# Surrogate-model predictions for materials that may not exist (not first-principles results)

## a-Si0.51Mg0.49O1.51
ML-r2SCAN meta-GGA results
remark: a learned potential made the glass
estimated band gap including tail states: 4.3 eV

## amorphous aluminum silicon oxynitride (Si/(Al+Si) = 0.42, N/(N+O) = 0.26)
ML-r2SCAN meta-GGA results
remark: a learned potential made the glass
estimated band gap including tail states: 3.5 eV

## a-Ga0.13Te0.87
ML-HSE06 hybrid DFT results
remark: a learned potential made the glass
estimated band gap (tail states excluded): 1.2 eV

## amorphous silicon magnesium oxynitride (Mg/(Si+Mg) = 0.31, N/(N+O) = 0.2)
ML-r2SCAN meta-GGA results
remark: a learned potential made the glass
estimated band gap including tail states: 3.6 eV

## amorphous Si58La34Sn8 oxide
ML-HSE06 hybrid DFT results
remark: a learned potential made the glass
estimated band gap including tail states: 5.5 eV

## a-Al0.71La0.23Si0.06O1.53
ML-r2SCAN meta-GGA results
remark: a learned potential made the glass
estimated band gap including tail states: 4.2 eV

## amorphous Sb52Al48 oxynitride with 21% N
ML-r2SCAN meta-GGA results
remark: a learned potential made the glass
estimated band gap including tail states: 2.3 eV

## a-Mg0.49Ti0.39Si0.12O1.51
ML-r2SCAN meta-GGA results
remark: a learned potential made the glass
estimated band gap including tail states: 3.2 eV